# Neural-network predictions for possibly hypothetical materials (not first-principles results)

ruthenium(0001) deposited on lanthanum indate (100) by ML-r2SCAN+rVV10 with HSE06 band edges → electron injection barrier 1.50 eV
ZnBe5N4 (R3m) by ML-DFT-r2SCAN → high-frequency dielectric constant ε_∞ (r2SCAN) 4.83
Gd2HfZn4 (C2/m), (001) surface by ML-RPBE → E_ads of CH3 (RPBE) 0.48 eV
InAl2N3 (P61) by ML-DFT-r2SCAN → high-frequency dielectric constant ε_∞ (r2SCAN) 4.97
lead(111) deposited on calcium titanate (001) by ML-r2SCAN+rVV10 with HSE06 band edges → electron injection barrier 0.29 eV
Ca5GeP2 (I-4m2), phosphorus vacancy defect by ML-r2SCAN with HSE06 band edges (remark: further charges may be stable) → transition level ε(+/0) measured from the VBM 0.93 eV
Y4Co2Zn3 (P2/m) by ML-DFT-r2SCAN → ΔH_f -0.23 eV/atom
Cs2CuPdF6 (I4/mmm) by ML-DFT-r2SCAN → electron band mass 3.2 m_e
La0.5Bi0.5Al0.25Sc0.75O3/lead titanate, strained to SrTiO3 (001) by an ML model of a dielectric-dependent hybrid with spin–orbit coupling (remark: this method failed a lab check) → conduction-band edge of the second layer above that of the first layer -1.04 eV
β-Al0.25In0.25Ga1.5O3/β-Al1.5In0.25Ga0.25O3 on β-Al0.75In0.25GaO3(010) by an ML model of a dielectric-dependent hybrid with spin–orbit coupling (remark: this method failed a lab check) → valence-band edge of the first layer above that of the second layer 0.22 eV
Zr4BTe4(010) slab (C2/m) by ML-DFT-PBEsol → work function Φ 4.40 eV
Dy5Hg2Bi(211) slab (I4/mcm) by ML-DFT-r2SCAN → work function Φ 3.28 eV
GdNbO4 (P21/c) by ML-DFT-HSE06 → high-frequency dielectric constant ε_∞ 4.63
amorphous Pr0.7Si0.3O1.65 on Ge by ML-r2SCAN with hybrid band edges (remark: a learned potential made the glass; this method failed a lab check; 4f levels left out) → electron tunneling barrier 3.10 eV
C14H12Cl6Si2 (P-1) by ML-r2SCAN+rVV10 → ΔH_f -0.27 eV/atom
amorphous Ta32Ti27Te25Bi16 oxide by ML-DFT-r2SCAN (remark: a learned potential made the glass) → static dielectric constant 23.6